# Predictions of a model fitted to DFT for known or invented materials (not simulated directly)

We ran ML-r²SCAN with HSE06 band edges on zirconium deposited on AlGaN2(0001) (remark: this method failed a lab check) and found that its n-type SBH is 1.39 eV.

When IrGe deposited on zinc oxide (000-1) is calculated with ML-r²SCAN with HSE06 band edges (remark: this method failed a lab check), the n-type SBH is -0.02 eV.